These calculated values have been blurred a little, so none is exact.

Next is a-Ti$_{0.50}$Si$_{0.50}$/Si contact sample #9 with Si-site Ga in the film (site #5, neighbors 7 × Ti, 1 × Si), where approximate HSE06 + SOC puts the shift of the electron barrier at about -0.04 eV.
Here the shift of the electron barrier for As substituting for Si in plane 4 (site 4, 4 Si neighbors) at the a-Ti$_{0.50}$Si$_{0.50}$/Si interface, sample 26 is given by approximate r2SCAN (Ansatz, unrelaxed, k points: 4) as about -0.4 eV.
The predicted shift of the electron barrier for P for Si in plane 4 (site 1, with 4 Si as neighbours) at a contact of amorphous Ni0.50(Si,Ge)0.50 on Si0.5Ge0.5, sample 3, using approximate r2SCAN (VASP, relaxed), is -0.5 eV.
For the shift of the electron barrier for P for Si in the film (site 3, with 3 Ti, 1 Ge and 2 Si as neighbours) at a contact of amorphous Ti0.50(Si,Ge)0.50 on Si0.5Ge0.5, sample 17, the approximate r2SCAN (VASP, unrelaxed) value is about -0.1 eV.
